# Estimates from a network trained on simulations for materials that may not exist (not calculations)

Calculations on monolayer h-BN/Ir(111) with ML-r2SCAN+rVV10 yield a unrelaxed work of separation of 0.44 J/m². With ML-r2SCAN+rVV10, we obtain for monolayer PbI₂/Au(111) a unrelaxed work of separation of 0.40 J/m². Calculations on monolayer antimonene on Ag(111) with ML-r2SCAN+rVV10 yield a unrelaxed work of separation of 0.90 J/m². Calculations on monolayer GeS on Al(100) with ML-r2SCAN+rVV10 yield a unrelaxed work of separation of 0.58 J/m². With ML-r2SCAN+rVV10, we obtain for monolayer GeS/CoSi₂(111) a unrelaxed work of separation of 1.18 J/m². With ML-r2SCAN+rVV10, we obtain for monolayer MoSSe (Se side down)/TiTe₂ a unrelaxed work of separation of 0.28 J/m². With ML-r2SCAN+rVV10, we obtain for monolayer BiOCl/Ta(111) a unrelaxed work of separation of 0.93 J/m². With ML-r2SCAN+rVV10, we obtain for monolayer antimonene/NiSi₂(110) a unrelaxed work of separation of 0.64 J/m². Calculations on monolayer WSi₂N₄/In(101) with ML-r2SCAN+rVV10 yield a unrelaxed work of separation of 0.32 J/m². With ML-r2SCAN+rVV10, we obtain for monolayer InSe on TiN(110) a unrelaxed work of separation of 2.42 J/m². With ML-r2SCAN+rVV10, we obtain for monolayer ZrNCl/Pb(111) a unrelaxed work of separation of 0.33 J/m². With ML-r2SCAN+rVV10, we obtain for monolayer PtS₂/TaN(110) a unrelaxed work of separation of 4.00 J/m².